Surrogate-model predictions

estimated r²SCAN run on β-Si3N4 (P6_3/m, #176), N-vacancy-assisted migration of N-site Se, q = 0 finished: migration barrier = 5.12 eV
ML-estimated HSE06 run on wurtzite ZnO (P6_3mc, #186), Pt(i) migration, q = +2 finished: migration barrier = 1.31 eV
ML-estimated HSE06 run on α-quartz SiO2 (P3_221, #154), O-vacancy-assisted migration of O-site I, q = +3 finished: migration barrier = 3.91 eV
ML-HSE06 run on Y2O3 (Ia-3), B migration by the vacancy mechanism, bixbyite, on Y's site, paired with a vacancy of Y, charge -3 finished: migration barrier = 2.4 eV